Estimated by a model fitted to DFT

Formula	Case	Method	Binding energy (positive if they attract) (Fermi level at the valence band's top) [eV]
silicon (Si)	nearest-neighbor S_Si–Mn_i pair	estimated HSE06 hybrid DFT	-0.17